Machine-learning estimates for materials that may not exist (not first-principles results).

Q: What does ML-HSE06 + SOC give for InP/In0.5625Al0.4375Sb, (001) orientation, at the in-plane lattice constant of InP (remark: this method failed a lab check)?
A: The conduction band offset of In0.5625Al0.4375Sb with respect to InP is 0.51 eV.

Task: estimate the ML-DFT (r2SCAN) result for a dilute Bi solute in Al (P63/mmc).
Answer: solution energy relative to the elemental solute 1.82 eV

Task: estimate the ML-hybrid DFT (HSE06) result for Gd8Sc7InH16Br32 (No. 187).
Answer: predicted energy gap 3.23 eV

Q: What does ML-DFT (r2SCAN) give for NdTaO4 (C2/c) (remark: without LO-TO splitting)?
A: The ω_max(Γ) is 812 cm⁻¹.